# Estimates from a network trained on simulations for materials that may not exist (not simulated directly)

## PtGa₄₆Sc₁₂Ca₇ (P4/mmm, tetragonal)
ML-r²SCAN results
λ × ρ0: 24.0 ×10⁻¹⁶ Ω m²

## In₂Pd₅Sb (I4/mmm, tetragonal)
ML-r²SCAN results
λ × ρ0: 12.3 ×10⁻¹⁶ Ω m²